A fitted model's guesses for real and hypothetical materials (not simulated directly):

amorphous As19Si7Sb7Te58S9
functional: ML-r2SCAN+D3
remark: a learned potential made the glass
energy of formation: 0.0 eV/atom

amorphous Si0.5Al0.5O0.949N0.534
functional: ML-DFT-r2SCAN
remark: a learned potential made the glass
energy of formation: -2.3 eV/atom

amorphous Si0.55Ta0.37Ti0.08O1.963N0.148
functional: ML-DFT-r2SCAN
remark: a learned potential made the glass
energy of formation: -2.8 eV/atom

amorphous 45Ga2O3–30Y2O3–25Sc2O3 (mol%)
functional: ML-DFT-r2SCAN
remark: a learned potential made the glass
energy of formation: -3.0 eV/atom

amorphous Si0.46Y0.36Sr0.18O1.52N0.08
functional: ML-DFT-r2SCAN
remark: a learned potential made the glass
energy of formation: -3.3 eV/atom

amorphous Si90Mg10 oxynitride with 20% N
functional: ML-DFT-r2SCAN
remark: a learned potential made the glass
energy of formation: -2.5 eV/atom

amorphous Si26Se34S40
functional: ML-r2SCAN+D3
remark: a learned potential made the glass
energy of formation: -0.4 eV/atom

amorphous Ge8Sb9Se75Te8
functional: ML-r2SCAN+D3
remark: a learned potential made the glass
energy of formation: 0.0 eV/atom

amorphous As68Y32 oxynitride with 37% N
functional: ML-DFT-r2SCAN
remark: a learned potential made the glass
energy of formation: -1.8 eV/atom

amorphous Si12Ga16Te53Se19
functional: ML-r2SCAN+D3
remark: a learned potential made the glass
energy of formation: -0.2 eV/atom

amorphous 85SiO2–8TiO2–7MgO (mol%)
functional: ML-DFT-r2SCAN
remark: a learned potential made the glass
energy of formation: -2.9 eV/atom

amorphous 82.9SiO2–13.5MgO–3.6Al2O3 (mol%)
functional: ML-DFT-r2SCAN
remark: a learned potential made the glass
energy of formation: -2.9 eV/atom

amorphous As34Sb16Se50
functional: ML-r2SCAN+D3
remark: a learned potential made the glass
energy of formation: 0.0 eV/atom

amorphous As34Ge19Te41Se6
functional: ML-r2SCAN+D3
remark: a learned potential made the glass
energy of formation: 0.1 eV/atom

amorphous 25.4La2O3–32.4SiO2–15.5Al2O3–26.8MgO (mol%)
functional: ML-DFT-r2SCAN
remark: a learned potential made the glass
energy of formation: -3.3 eV/atom

amorphous Ta42Si37Y13Ti8 oxide
functional: ML-DFT-r2SCAN
remark: a learned potential made the glass
energy of formation: -3.0 eV/atom